Estimates for ideal, clean interfaces

| formula | theory | remark | work of separation [J/m²] |
|---|---|---|---|
| tetragonal lanthanum copper oxysulfide (001)/tetragonal InGaP2(112) [zincblende (110)] interface | estimated r2SCAN+rVV10 | - | 1.12 |
| Fm-3m ZrN(100) on I4/mmm TiH2(101) | estimated r2SCAN+rVV10 | - | 1.62 |
| hexagonal neodymium(0001)/A15 Nb3Au(111) interface | estimated r2SCAN+rVV10 | - | 3.02 |
| cubic LaMg2(111)/trigonal zirconium ditelluride (0001) interface | estimated r2SCAN+rVV10 | - | 1.34 |
| hexagonal LaGa2(0001)/cubic gallium antimonide (110) interface | estimated r2SCAN+rVV10 | this method failed a lab check: work of separation | 1.82 |
| hcp osmium(10-10)/cubic cadmium telluride (110) interface | estimated r2SCAN+rVV10 | this method failed a lab check: work of separation | 1.76 |
| P-3m1 TiSe2(0001) on Pm-3m Ti3AlC(111) | estimated r2SCAN+rVV10 | - | 2.18 |
| I4/mcm CoSn2(110) on I4/mmm K2HgO2(001) | estimated r2SCAN+rVV10 | this method failed a lab check: work of separation | 0.34 |
| tetragonal V3B2(110)/hexagonal niobium nitride (10-11) interface | estimated r2SCAN+rVV10 | - | 5.35 |
| P63/mmc RhTe(10-10) on Fm-3m TaN(100) | estimated r2SCAN+rVV10 | - | 1.27 |
| hexagonal titanium monoselenide (10-10)/orthorhombic Nb3B4(001) interface | estimated r2SCAN+rVV10 | - | 2.35 |
| WC-type molybdenum phosphide (10-10)/orthorhombic platinum digermanide (101) interface | estimated r2SCAN+rVV10 | - | 2.08 |